Rough figures, taken from calculations and perturbed at random

- wurtzite AlN (P63mc), Si on Al's site next to Y on Al's site: approximate hybrid DFT (HSE06) complex binding energy for Si(Al)⁺ + Y(Al)⁰ + e⁻ → (Si(Al)-Y(Al))⁰ (positive = bound) 0.21 eV